# Machine-learning estimates for materials that may not exist (not simulated directly)

According to an ML model of a learned potential, glassy Si₀.₅₈La₀.₄₂O₀.₉N₀.₆ has a density of 4.59 g/cm³. At the ML-DFT-r2SCAN level, amorphous Fe38B18Co44 (remark: a learned potential made the glass) shows a formation energy of 0.02 eV/atom. According to ML-DFT-r2SCAN, Nb₄RhC₃Bi (P3m1) has an energy of formation of -0.45 eV/atom. According to ML-DFT-HSE06, Rb₂AgNbSe₄ (Fddd) has an estimated band gap of 2.62 eV. According to ML-r2SCAN+U, WTeO₆(1 0 1) (P2₁) has a surface energy of 1.06 J/m2. According to ML-r2SCAN+rVV10, BiIBrCl (P1) has an estimated band gap of 2.75 eV. According to ML-DFT-r2SCAN, SrGa2Hf2O8 (P-3c1) has a static permittivity of 12.3. According to ML-r2SCAN+rVV10, Rb₂ZrTe₃(1 0 1) (P2₁/c) has a surface energy of 0.28 J/m2. At the ML-r2SCAN with HSE06 band edges level, a substitutional manganese impurity at the yttrium site in Sr₆Y₂In₄O₁₅ (C2) (remark: further charges may be stable) shows a transition level above valence band (+1/0) of 1.68 eV. At the ML-r2SCAN+rVV10 level, AgCdBeBS4 (I-4) shows a hole mass of 1.19 m_e. At the ML-DFT-r2SCAN level, Ba2ZnSbN (P4/mmm) shows a shear modulus of 30.8 GPa. According to ML-DFT-r2SCAN, amorphous Si44Ta38Ti10Sc8 oxide (remark: a learned potential made the glass) has a formation energy of -2.99 eV/atom.